crystal	symmetry	theory	mean phonon frequency [cm-1]
Cu2Ca4O7	P21/c	ML-r2SCAN+U	320
GaLiRb2F6	P2	ML-r2SCAN+rVV10	244
PbGeS2	Pmc21	ML-r²SCAN	150
SnFe3	Pmmn	ML-r²SCAN	165